Machine-learning estimates, not calculations

crystal, space group, system, theory, remark, ε(-1/-2) referenced to the valence band edge [eV]
HfO2, Pca21, Si on the Hf sublattice and Mo on the Hf sublattice side by side, surrogate HSE06, shallow levels aren't counted, 4.98